These calculated values have been blurred a little, so none is exact.

Density functional theory with approximate HSE06 puts the migration barrier along [0 0 1] for Ta migration by the vacancy mechanism in TiO2 (P42/mnm, rutile, on Ti's site, paired with a vacancy of Ti, charge -3) at about 2.01 eV.
Note on diffusion of aluminum-site rhenium via aluminum vacancies in fcc Al (#225) (remark: The lowest form has the vacancy as far from the guest as the definition allows, so they may repel, and be kept together only by the definition): 3D migration barrier with approximate r2SCAN is 2.7 eV.
In approximate r2SCAN, the two-dimensional migration barrier ΔEm in the (0 1 0) plane (upper limit) associated with tantalum diffusing interstitially in monoclinic HfO2 (#14, 5+ charge state) is about 2.57 eV.
Within the approximate r2SCAN with HSE06 band edges approximation, the Schottky barrier height for holes for Au2Bi/AlGaN2(000-1) (remark: this method failed its lab check) takes the value about 1.33 eV.
The donor ionization energy (+1/0) for Ag on Zn's site next to Sn on Zn's site in wurtzite ZnO (P63mc) (remark: at or just beyond a band edge in HSE06), according to approximate HSE06, is about -0.03 eV.
